junction between In$_{x}$Ga$_{1-x}$As (x = 0.8125) and InAs$_{1-x}$P$_{x}$ (x = 0.5) on a (110) InP substrate
functional: ML-HSE06+SOC
remark: this method failed a lab check
CBO (InAs$_{0.5}$P$_{0.5}$ relative to In$_{0.8125}$Ga$_{0.1875}$As): 0.19 eV

junction between In$_{0.625}$Al$_{0.375}$As$_{0.5625}$Sb$_{0.4375}$ and In$_{0.4375}$Al$_{0.5625}$As$_{0.4375}$Sb$_{0.5625}$ on a (110) InAs substrate
functional: ML-HSE06+SOC
remark: this method failed a lab check
CBO (In$_{0.4375}$Al$_{0.5625}$As$_{0.4375}$Sb$_{0.5625}$ relative to In$_{0.625}$Al$_{0.375}$As$_{0.5625}$Sb$_{0.4375}$): 0.31 eV

Hg0.3125Zn0.6875Te/Hg0.125Cd0.875S0.125Te0.875 on GaSb(001)
functional: ML-HSE06+SOC
remark: this method failed a lab check
CBO (Hg$_{0.125}$Cd$_{0.875}$S$_{0.125}$Te$_{0.875}$ relative to Hg$_{0.3125}$Zn$_{0.6875}$Te): -0.32 eV

junction between InAs and In$_{0.1875}$Al$_{0.5625}$Ga$_{0.25}$As$_{0.4375}$Sb$_{0.5625}$ on a (001) GaSb substrate
functional: ML-HSE06+SOC
remark: this method failed a lab check
CBO (In$_{0.1875}$Al$_{0.5625}$Ga$_{0.25}$As$_{0.4375}$Sb$_{0.5625}$ relative to InAs): 1.02 eV

InN/AlAs0.3125Sb0.6875 on InP(001)
functional: ML-HSE06+SOC
remark: this method failed a lab check
CBO (AlAs$_{0.3125}$Sb$_{0.6875}$ relative to InN): 1.22 eV

junction between In$_{0.5}$Al$_{0.25}$Ga$_{0.25}$As and Al$_{x}$Ga$_{1-x}$As (x = 0.9375) on a (001) GaSb substrate
functional: ML-HSE06+SOC
remark: this method failed a lab check
CBO (Al$_{0.9375}$Ga$_{0.0625}$As relative to In$_{0.5}$Al$_{0.25}$Ga$_{0.25}$As): 0.46 eV

junction between Cd$_{0.125}$Mg$_{0.875}$S$_{0.9375}$Se$_{0.0625}$ and Si$_{1-x}$Ge$_{x}$ (x = 0.03125) on a (110) Si$_{0.75}$Ge$_{0.25}$ substrate
functional: ML-HSE06+SOC
remark: this method failed a lab check
CBO (Si$_{0.96875}$Ge$_{0.03125}$ relative to Cd$_{0.125}$Mg$_{0.875}$S$_{0.9375}$Se$_{0.0625}$): -0.38 eV

GaAs0.25Sb0.75/Ge on InP(001)
functional: ML-HSE06+SOC
remark: this method failed a lab check
CBO (Ge relative to GaAs$_{0.25}$Sb$_{0.75}$): -0.41 eV

junction between InSb and InAs$_{1-x}$P$_{x}$ (x = 0.3125) on a (001) Al$_{0.8125}$Ga$_{0.1875}$Sb substrate
functional: ML-HSE06+SOC
remark: this method failed a lab check
CBO (InAs$_{0.6875}$P$_{0.3125}$ relative to InSb): -0.61 eV

junction between In$_{0.875}$Ga$_{0.125}$As$_{0.875}$Sb$_{0.125}$ and In$_{0.125}$Al$_{0.875}$As$_{0.125}$Sb$_{0.875}$ on a (001) GaSb substrate
functional: ML-HSE06+SOC
remark: this method failed a lab check
CBO (In$_{0.125}$Al$_{0.875}$As$_{0.125}$Sb$_{0.875}$ relative to In$_{0.875}$Ga$_{0.125}$As$_{0.875}$Sb$_{0.125}$): 1.38 eV

junction between In$_{0.125}$Al$_{0.6875}$Ga$_{0.1875}$N and AlN on a (0001) Mg$_{0.0625}$Zn$_{0.9375}$O substrate
functional: ML-HSE06+SOC
remark: this method failed a lab check
CBO (AlN relative to In$_{0.125}$Al$_{0.6875}$Ga$_{0.1875}$N): 0.92 eV

MgO/In0.0625Ga0.9375N on GaN(0001)
functional: ML-HSE06+SOC
remark: this method failed a lab check
CBO (In$_{0.0625}$Ga$_{0.9375}$N relative to MgO): -1.18 eV

junction between In$_{x}$Ga$_{1-x}$As (x = 0.0625) and GaAs$_{1-x}$P$_{x}$ (x = 0.4375) on a (001) GaAs substrate
functional: ML-HSE06+SOC
remark: this method failed a lab check
CBO (GaAs$_{0.5625}$P$_{0.4375}$ relative to In$_{0.0625}$Ga$_{0.9375}$As): 0.34 eV

In0.4375Al0.5625As0.625P0.375/GaAs on GaAs(001)
functional: ML-HSE06+SOC
remark: this method failed a lab check
CBO (GaAs relative to In$_{0.4375}$Al$_{0.5625}$As$_{0.625}$P$_{0.375}$): -0.21 eV

junction between In$_{x}$Ga$_{1-x}$As (x = 0.125) and In$_{0.5625}$Al$_{0.4375}$As$_{0.125}$P$_{0.875}$ on a (110) Ge substrate
functional: ML-HSE06+SOC
remark: this method failed a lab check
CBO (In$_{0.5625}$Al$_{0.4375}$As$_{0.125}$P$_{0.875}$ relative to In$_{0.125}$Ga$_{0.875}$As): 0.25 eV

Al0.4375Ga0.5625As/Si0.15625Ge0.84375 on GaAs(110)
functional: ML-HSE06+SOC
remark: this method failed a lab check
CBO (Si$_{0.15625}$Ge$_{0.84375}$ relative to Al$_{0.4375}$Ga$_{0.5625}$As): -0.34 eV

junction between GaAs$_{1-x}$Sb$_{x}$ (x = 0.5625) and AlSb on a (110) InP substrate
functional: ML-HSE06+SOC
remark: this method failed a lab check
CBO (AlSb relative to GaAs$_{0.4375}$Sb$_{0.5625}$): 0.19 eV

In0.6875Al0.3125As/Zn0.0625Cd0.9375S0.9375Se0.0625 on InP(001)
functional: ML-HSE06+SOC
remark: this method failed a lab check
CBO (Zn$_{0.0625}$Cd$_{0.9375}$S$_{0.9375}$Se$_{0.0625}$ relative to In$_{0.6875}$Al$_{0.3125}$As): -0.20 eV

junction between In$_{0.4375}$Ga$_{0.5625}$As$_{0.125}$P$_{0.875}$ and InAs on a (001) GaSb substrate
functional: ML-HSE06+SOC
remark: this method failed a lab check
CBO (InAs relative to In$_{0.4375}$Ga$_{0.5625}$As$_{0.125}$P$_{0.875}$): -0.44 eV

junction between Al$_{0.4375}$Ga$_{0.5625}$As$_{0.625}$P$_{0.375}$ and In$_{0.5}$Al$_{0.3125}$Ga$_{0.1875}$P on a (110) InP substrate
functional: ML-HSE06+SOC
remark: this method failed a lab check
CBO (In$_{0.5}$Al$_{0.3125}$Ga$_{0.1875}$P relative to Al$_{0.4375}$Ga$_{0.5625}$As$_{0.625}$P$_{0.375}$): 0.04 eV

In0.625Ga0.375As0.9375P0.0625/In0.5625Al0.4375As on In0.84Al0.16As(001)
functional: ML-HSE06+SOC
remark: this method failed a lab check
CBO (In$_{0.5625}$Al$_{0.4375}$As relative to In$_{0.625}$Ga$_{0.375}$As$_{0.9375}$P$_{0.0625}$): 0.49 eV

junction between Cd$_{x}$Mg$_{1-x}$Se (x = 0.75) and Hg$_{x}$Cd$_{1-x}$Se (x = 0.1875) on a (001) CdSe substrate
functional: ML-HSE06+SOC
remark: this method failed a lab check
CBO (Hg$_{0.1875}$Cd$_{0.8125}$Se relative to Cd$_{0.75}$Mg$_{0.25}$Se): -0.53 eV

junction between Cd$_{0.25}$Mg$_{0.75}$S$_{0.625}$Se$_{0.375}$ and GaAs$_{1-x}$Sb$_{x}$ (x = 0.5) on a (110) InP substrate
functional: ML-HSE06+SOC
remark: this method failed a lab check
CBO (GaAs$_{0.5}$Sb$_{0.5}$ relative to Cd$_{0.25}$Mg$_{0.75}$S$_{0.625}$Se$_{0.375}$): -0.15 eV

junction between Zn$_{x}$Cd$_{1-x}$Se (x = 0.375) and Hg$_{x}$Cd$_{1-x}$S (x = 0.4375) on a (001) InP substrate
functional: ML-HSE06+SOC
remark: this method failed a lab check
CBO (Hg$_{0.4375}$Cd$_{0.5625}$S relative to Zn$_{0.375}$Cd$_{0.625}$Se): -0.62 eV